These calculated values have been blurred a little, so none is exact.

Approximate r2SCAN meta-GGA predicts the ΔE<sub>seg</sub> (deepest site) for manganese in tungsten at 400 K to be about -0.80 eV.
Question: For lithium in gold at 500 K, what is the ΔE<sub>seg</sub> (deepest site) in approximate r2SCAN meta-GGA? Answer: about -0.08 eV.
The approximate r2SCAN meta-GGA value of the ΔE<sub>seg</sub> (deepest site) for Tc in Co at 400 K is about -0.6 eV.
Property: ΔE<sub>seg</sub> (deepest site); system: ruthenium in copper at 600 K; approximate r2SCAN meta-GGA value: about -0.40 eV.
